Wherever a method is named below, the value is a machine-learned estimate of what it would give, not a calculation or measurement. Some random noise has been added.

We consider an overlayer of Al(111) on molybdenum disilicide-structured MoSi$_2$(101) with sulfur impurities at 4.9e14 cm⁻² at the buried interface (remark: this method has passed no lab check, and failed one on pairs that react), for which the estimated r2SCAN+rVV10 impurity-modified work of separation is 1.1 J m⁻².
Q: What is the estimated HSE06 binding energy of the complex (neutral defects, energy released on pairing) for the Sb–Cl complex (Sb$_\text{O}$–Cl$_\text{O}$) in cubic Sc$_{2}$O$_{3}$? A: 2.63 eV.
If you need the segregation energy for interstitial oxygen at the boundary between Ge(110) and a film of VSi$_2$ (CrSi2 type) (remark: an idealized interface), estimated r2SCAN gives -1.6 eV.
Estimated HSE06 binding energy of the complex for neutral defects (energy released on pairing) for a H–Cu defect pair (Hᵢ–Cu(Ge)) in zinc-blende Si₀.₅Ge₀.₅ (No. 216, ordered arrangement of the alloy atoms): 1.7 eV.
When an interface between ZrGe$_2$ (C49) and SiGe(110) containing a single sulfur interstitial (remark: an idealized interface) is treated with estimated r2SCAN, the segregation energy (negative when the best interface site is more stable than a site inside the semiconductor) is about -2.6 eV.
For an overlayer of Al(111) on CrB-structured TaB(101) with oxygen at a dose of 9.3e14 cm^-2 at the buried interface (remark: not checked against measurements), estimated r2SCAN gives the relaxed work of separation (cost per unit area of detaching the film, with the impurity on the more favourable face) as 1.3 J m⁻².
This section concerns Ta-ended 211 MAX-structured Ta$_2$AlC(0001) coated with Bi(0001), with a sheet density of 6.5e14 phosphorus atoms per cm² at the boundary (remark: not checked against measurements), whose work of separation after relaxation in estimated r2SCAN is 0.3 J m⁻².
Entry for Co(0001)/TaN(110) (rock salt type) with magnesium at a coverage of 0.15 ML between film and substrate (remark: not checked against measurements): estimated r2SCAN relaxed adhesion energy (work per area to split the interface, minimized over which surface keeps the impurity) = about 3.5 J m⁻².
According to estimated r2SCAN, the segregation energy (final minus initial energy as the dopant leaves the semiconductor interior for the best interface site) for one nitrogen atom in place of a host Si atom at an interface site in the IrSn$_2$ (relaxed from COD 9009019)/Si(110) stack (remark: an idealized interface) equals -2.26 eV.
The estimated HSE06 data give the binding energy (energy released on pairing) for neutral pair from neutral constituents for a substitutional Se impurity at the Sb site neighboring a vanadium interstitial in GaSb as about 0.51 eV.
Turning to a Se-on-O substitution next to a Te-on-O substitution in fluorite CeO₂, the estimated HSE06 Eb for neutral pair from neutral constituents (positive means attraction) amounts to 0.41 eV.
As for Cu on Si's site next to P on Si's site in zinc-blende SiGe (F-43m, an ordered alloy), the binding energy (positive if they attract) (between neutral defects) with estimated HSE06 comes out at 1.38 eV.
